Rough figures, taken from calculations and perturbed at random

Hf0.5Zr0.5O2 in hafnia's polar orthorhombic form, with Hf and Zr in alternate (001) planes, Sc on the Hf sublattice as a nearest neighbour of the Sc_Hf substitutional defect by approximate HSE06 → energy lowering upon pairing, Sc_Hf(-1) + Sc_Hf(-1) → Sc_Hf–Sc_Hf(-2) -0.2 eV
wurtzite ZnO (P63mc), complex of Ga on the Zn site and Mg on the Zn site by approximate HSE06 → association energy for Ga_Zn(+1) + Mg_Zn(0) → Ga_Zn–Mg_Zn(+1) -0.11 eV
monoclinic ZrO2 (P21/c), complex of an Al atom occupying a Zr site and a V_O vacancy by approximate HSE06 → equilibrium binding energy at the conduction band's bottom -0.5 eV
HfO2 (Pca21), nearest-neighbour pair of the N_O substitutional defect and Y occupying one Hf site by approximate HSE06 → fixed-charge binding energy for N_O(+3) + Y_Hf(-1) → N_O–Y_Hf(+2) 0.93 eV
diamond cubic Si (Fd-3m), Zn at a site normally held by Si directly beside Sb substituting for Si by approximate HSE06 → reaction energy gain for Sb_Si(+1) + Zn_Si(-2) → Sb_Si–Zn_Si(-1) 1.15 eV
α-Al2O3, Cl atom occupying an O site paired with a Hf_Al substitution by approximate HSE06 (remark: the host may rearrange around Cl_O–Hf_Al(-2); the host may rearrange around Cl_O(-1)) → fixed-charge binding energy (q = -2) 1.8 eV
alpha-quartz SiO2 (P3221), B-on-Si substitution directly beside the B_Si substitutional defect by approximate HSE06 → energy gain upon B_Si(-1) + B_Si(-1) → B_Si–B_Si(-2) -1.51 eV
wurtzite AlN, C on the N site paired with a vacancy on the N site by approximate HSE06 → fixed-charge binding energy for C_N(-1) + v_N(-1) → C_N–v_N(-2) 0.1 eV
4H-SiC, Al on the Si sublattice with Al substituting for Si as its nearest neighbour by approximate HSE06 → equilibrium binding energy at mid-gap -0.3 eV
β-Si3N4, C_Si-V_N pair by approximate HSE06 (remark: C_Si–v_N(-3) can rearrange into a lower defect; C_Si–v_N can rearrange into a lower defect) → defect-pair binding energy for C_Si(-2) + v_N(-1) → C_Si–v_N(-3) 1.27 eV
wurtzite GaN, nearest-neighbour configuration of F occupying one N site and H at an interstitial site by approximate HSE06 → neutral-state association energy 2.23 eV
cubic GaAs, substitutional B on the Ga sublattice paired with substitutional Ga on the As sublattice by approximate HSE06 (remark: B_Ga–Ga_As can rearrange into a lower defect) → pair binding energy (B_Ga(0) + Ga_As(-1) → B_Ga–Ga_As(-1)) 0.72 eV